Machine-learning estimates, not calculations

With ML-estimated r2SCAN, we obtain for diffusing Mo interstitials with charge +4 in HfSiO4 (zircon-type) a migration enthalpy of 1.12 eV.
Calculations on Be on the Cd site next to substitutional Cl on the Te sublattice in zinc-blende CdTe (space group F-43m) with surrogate HSE06 yield a binding energy (Fermi level at the conduction band's bottom) of -0.03 eV.
With surrogate HSE06, we obtain for a single Sb atom replacing Si directly beside Be at a site normally held by Si in 4H-SiC a charge-neutral pair binding energy of 3.4 eV.
Calculations on B_Co–V_Co pair in hcp Co with ML-estimated r2SCAN yield a long-range migration barrier of 0.76 eV.
With ML-estimated HSE06, we obtain for an extra Cu atom between lattice sites next to Fe at a site normally held by Ti in tetragonal SrTiO3 (space group I4/mcm) (remark: shallow levels aren't counted) a +4/+3 level below the conduction band minimum of 3.06 eV.
Calculations on Be on In's site next to Mg on In's site in cubic In2O3 with surrogate HSE06 yield a binding energy for E_F pinned at mid-gap of 0.24 eV.
With ML-HSE06, we obtain for beryllium on the lanthanum site paired with germanium in place of one lanthanum atom in hexagonal La2O3 a binding energy (positive if they attract) (Be_La(+1) + Ge_La(+1) → Be_La–Ge_La(+2)) of 0.7 eV.
Calculations on As replacing an In atom paired with N in place of one P atom in zinc-blende InP (space group F-43m) with ML-predicted HSE06 yield a binding energy with pair and constituents neutral of 0.62 eV.